Q: What is the ML-estimated band gap of HfO$_{3}$?
A: 5.82 eV. Q: What is the ML-estimated band gap of Ag$_{0.65}$Bi$_{0.45}$Cl$_{1.8}$F$_{0.2}$?
A: 3.06 eV.